amorphous Si$_{54}$N$_{15}$H$_{31}$ (at.%, 1.885 g/cc)
functional: ML-r2SCAN+rVV10
remark: a learned potential made the glass
Young's modulus E: 62 GPa

amorphous 50.5SiO$_2$·32.3SrO·7.5Y$_2$O$_3$·9.7MgO
functional: ML-HSE06 hybrid DFT
remark: a learned potential made the glass
predicted electronic band gap taking tail states into account: 5.43 eV

barium telluride (100) [Fm$\bar{3}$m] with a Ti$_3$B$_4$ (001) [Immm] overlayer
functional: ML-r2SCAN+rVV10 with HSE06 band edges
remark: this method failed a lab check
Schottky barrier to the conduction band: -0.04 eV

iron diphosphide (101) [Pnnm] with a tantalum tetratelluride (100) [P4/mcc] overlayer
functional: ML-r2SCAN+rVV10 with HSE06 band edges
remark: this method failed a lab check
Schottky barrier to the conduction band: 0.78 eV

monoclinic BiAlSe$_3$ (space group No. 6)
functional: ML-HSE06+D3
predicted energy gap: 1.85 eV

CsCdN3O9 (space group Pnma), O vacancy, in the growth that favours it most
functional: ML-r2SCAN with HSE06 band edges
remark: further charges may be stable
defect formation energy E^f for a mid-gap Fermi level: 0.98 eV

beryllium selenide (110) [F$\bar{4}$3m]/copper(I) chloride (110) [F$\bar{4}$3m] interface, lattice match 2
functional: ML-r2SCAN+rVV10
remark: this method failed a lab check
work of separation W$_{sep}$: 0.64 J m⁻²

amorphous 47.1Nb$_2$O$_5$·35.3ZrO$_2$·17.6TiO$_2$
functional: ML-r2SCAN+rVV10
remark: a learned potential made the glass
formation energy E$_f$: -3.08 eV per atom